lithium in gold at 600 K
functional: ML-r²SCAN
grain boundary segregation free energy: -0.08 eV

BaHf2N3 (barium hafnium nitride) (space group P-3m1)
functional: ML-HSE
predicted bandgap: 0.00 eV

LiCa3Te4 (lithium calcium telluride) (space group Pm-3m), (110)-oriented surface
functional: ML-r2SCAN+rVV10
surface energy γ: 0.48 J/m^2

Sr5Nb3O12F(001) surface (space group Aem2), from the bulk band edges
functional: ML-HSE
IP: 5.71 eV

La8Co7Sb16RuRh8 (space group Cmc21)
functional: ML-r²SCAN
free-carrier plasma frequency: 1.69 eV

TlHgS (thallium mercury sulfide) (space group C2/m), (001)-oriented surface
functional: ML-r²SCAN
surface energy γ: 0.13 J/m^2

Ca2Ni4ZnSn3 (space group P-4m2)
functional: ML-r²SCAN
heat of formation: -0.36 eV/atom

PtSi(011)/CuAu(101) interface
functional: ML-r2SCAN+rVV10
remark: this method failed a lab check
reversible work per unit area to separate the interface into two free surfaces: 2.41 J/m^2

BeZr on amorphous ZrO2 with 2 O/nm² between them
functional: ML-r²SCAN
remark: a learned potential made the glass
unrelaxed work of adhesion: 4.12 J/m^2

Ti8C4Fe3 (space group Ama2)
functional: ML-r²SCAN
room-temperature resistivity: 89 μΩ cm

La13YZn3Cu3 intermetallic (space group P4/mcc)
functional: ML-r²SCAN
predicted bandgap: 0.00 eV

monolayer h-BN/In(101) interface
functional: ML-r2SCAN+rVV10 with HSE06 band edges
remark: this method failed a lab check
electron injection barrier: 2.52 eV

ErSi/H-terminated diamond(001)
functional: ML-r2SCAN with HSE06 band edges
remark: this method failed a lab check; 4f levels left out
electron injection barrier: 3.90 eV

70TiO2·30SiO2 glass
functional: ML-r2SCAN with HSE06's shift
remark: a learned potential made the glass; this method failed a lab check
predicted optical gap E_opt from Tauc extrapolation: 4.25 eV

CaZrMoO6 (calcium zirconium molybdenum oxide) (space group P-31c)
functional: ML-r²SCAN
predicted bandgap: 2.94 eV

POF3 (space group Pnma)
functional: ML-r²SCAN
high-frequency dielectric constant ε∞ (r2SCAN): 1.91

ZrGaC3 (zirconium gallium carbide) (space group P6/mmm)
functional: ML-GGA-PBEsol
room-temperature resistivity: 15.0 μΩ cm

Be2MnBr6 (beryllium manganese bromide) (space group R-3)
functional: ML-HSE
predicted bandgap: 4.94 eV

AlGaSb (Al fraction 0.6875)/In0.6875Al0.3125As0.5Sb0.5 heterostructure grown on In0.25Al0.75Sb(001)
functional: ML-HSE06+SOC
remark: this method failed a lab check
band offset CBM(In0.6875Al0.3125As0.5Sb0.5) − CBM(Al0.6875Ga0.3125Sb): -0.73 eV

Mg4Nb2Ga2CO6 (space group Cmm2)
functional: ML-HSE
heat of formation: -2.06 eV/atom

ScSe(100) on Ga2S3(010)
functional: ML-r2SCAN+rVV10 with HSE06 band edges
remark: this method failed a lab check
electron injection barrier: 0.91 eV

Sr10V3P3O25 (space group P21)
functional: ML-HSE
predicted bandgap: 4.56 eV

InGaAl2O6 (indium gallium aluminum oxide) (space group Cm)
functional: ML-HSE
high-frequency dielectric constant: 3.29

Pd9Pt2Bi intermetallic (space group P4/mmm)
functional: ML-r²SCAN
predicted bandgap: 0.00 eV